Machine-learning estimates for materials that may not exist (not simulated directly)

- SrWO4 in I41/a: ML-r2SCAN effective mass of a hole (m*h) 4.0 m₀
- K(110) on VC(001) (rock salt structure): ML-r2SCAN+rVV10 (remark: this method failed a lab check) ideal work of separation (W_sep) 0.85 J/m^2
- rhombohedral ordered In0.5Ga0.5O in R32, #155: ML-GW (G0W0@r2SCAN) predicted electronic band gap 1.95 eV
- amorphous Te0.4La0.38Bi0.22O1.7: ML-r2SCAN+rVV10 (remark: a learned potential made the glass) ρ 6.26 g/cm³